Estimates for ideal, clean interfaces

estimated r²SCAN+rVV10 predicts that a P63/mmc PdTe(10-10)/Pm-3m SrTiO3(100) stack (remark: this method failed a lab check: work of separation) has a work of separation of 0.5 J/m2.
estimated r²SCAN+rVV10 predicts that a Pnnm Bi2O2S(021)/P-3m1 Nd2O2Se(0001) stack has a work of separation of 0.8 J/m2.
estimated r²SCAN+rVV10 gives P-6m2 GaSe(0001) on R-3m TlErS2(0001) a work of separation of 0.2 J/m2.
estimated r²SCAN+rVV10 gives R3m GeTe(11-20) on R-3m CuInO2(01-12) a work of separation of 0.8 J/m2.
estimated r²SCAN+rVV10 predicts that a Fd-3m Ca2Ta2O7(110)/Pm-3m LaAlO3(110) stack has a work of separation of 1.1 J/m2.
estimated r²SCAN+rVV10 predicts that an I-4 BAsO4(100)/I-42d ZnGeAs2(110) stack has a work of separation of 0.3 J/m2.
estimated r²SCAN+rVV10 predicts that a Pm-3n Nb3Au(111)/P6422 TaSi2(0001) stack has a work of separation of 4 J/m2.
estimated r²SCAN+rVV10 gives a P-6m2 WC(10-10)/Fd-3m Ge(110) stack (remark: this method failed a lab check: work of separation) a work of separation of 2.6 J/m2.
estimated r²SCAN+rVV10 predicts that a P63/mmc PdTe(10-11)/Pnma Ir3Si4(100) stack has a work of separation of 2.2 J/m2.
estimated r²SCAN+rVV10 gives P21/c Pt5Se4(001) on Fm-3m Au(100) a work of separation of 1.5 J/m2.
estimated r²SCAN+rVV10 predicts that Nb(110) on Mo2C(110) (ζ-Fe2N structure) (remark: this method has passed no lab check, and failed one on pairs that react) has a work of separation of 4.5 J/m2.
estimated r²SCAN+rVV10 predicts that a P42/mnm CrO2(101)/P6/mmm AlB2(0001) stack has a work of separation of 3.5 J/m2.
estimated r²SCAN+rVV10 gives Pm-3m VIr3(100) on I4/m Ba2CaWO6(001) (remark: this method failed a lab check: work of separation) a work of separation of 1.8 J/m2.
estimated r²SCAN+rVV10 gives LiCl(110) covered by Co(0001) (remark: this method failed a lab check: a work of adhesion's change between two substrates) a work of separation of 0.6 J/m2.
estimated r²SCAN+rVV10 predicts that Pt(001) on Sr2TiO4(001) (K2NiF4 structure) (remark: this method failed a lab check: a work of adhesion's change between two substrates) has a work of separation of 1.4 J/m2.
estimated r²SCAN+rVV10 predicts that a Fm-3m TiN(100)/R-3m CuFeO2(01-12) stack (remark: this method failed a lab check: work of separation) has a work of separation of 2.1 J/m2.
estimated r²SCAN+rVV10 gives Pmn21 Cu2CdGeS4(010) on Pmn21 Cu2HgSiS4(010) a work of separation of 0.8 J/m2.
estimated r²SCAN+rVV10 gives a P63mc ZnO(10-10)/F-43m BP(110) stack a work of separation of 1.3 J/m2.
estimated r²SCAN+rVV10 gives I4/mcm Fe2B(101) on C2/m Ni3Sn4(20-1) a work of separation of 3.3 J/m2.
estimated r²SCAN+rVV10 predicts that GaN(11−20) covered by V(110) (remark: this method failed its lab check) has a work of separation of 3.4 J/m2.
estimated r²SCAN+rVV10 gives a Pm-3m RbCaF3(100)/F-43m GaSb(100) stack a work of separation of 0.6 J/m2.
estimated r²SCAN+rVV10 gives Ti2N(101) covered by Pt3Sn(111) (remark: this method has passed no lab check, and failed one on pairs that react) a work of separation of 3.7 J/m2.
estimated r²SCAN+rVV10 gives a Fm-3m Ir(111)/Pnma YFeO3(110) stack (remark: this method failed a lab check: work of separation) a work of separation of 1.8 J/m2.
estimated r²SCAN+rVV10 predicts that a F-43m BeS(110)/F-43m Li2AgSb(110) stack has a work of separation of 0.5 J/m2.
estimated r²SCAN+rVV10 predicts that Mo-terminated Mo3Si(001) covered by AgMg(110) (remark: this method has passed no lab check, and failed one on pairs that react) has a work of separation of 2.3 J/m2.
estimated r²SCAN+rVV10 predicts that a R-3m Y2C(0001)/P63/mmc Lu(0001) stack has a work of separation of 2.2 J/m2.
estimated r²SCAN+rVV10 gives a P-6m2 LiPd(10-10)/P21/c Pb2O3(10-1) stack (remark: this method failed a lab check: work of separation) a work of separation of 2.2 J/m2.
estimated r²SCAN+rVV10 gives Pm-3m TmIn3(110) on Fm-3m Ir(111) a work of separation of 3.5 J/m2.
estimated r²SCAN+rVV10 gives a P6/mmm CoSn(10-10)/Im-3m Mo(100) stack a work of separation of 4 J/m2.
estimated r²SCAN+rVV10 gives I4/mmm VNi3(101) on R-3m TlSbTe2(10-14) (remark: this method failed a lab check: work of separation) a work of separation of 3 J/m2.
estimated r²SCAN+rVV10 predicts that an I4/mmm La2BiO2(101)/Fm-3m GeTe(111) stack (remark: this method failed a lab check: work of separation) has a work of separation of 1.1 J/m2.
estimated r²SCAN+rVV10 predicts that Ti2N(101) covered by Ni(111) (remark: this method has passed no lab check, and failed one on pairs that react) has a work of separation of 3.6 J/m2.